Estimates, from a fitted model

At ambient conditions the ML-estimated band gap of Sb1.8Bi0.2O5 is 3.1 electron volts.

Properties of Ca2Cr3(AsO)2
ML-estimated Debye temperature: 343 kelvin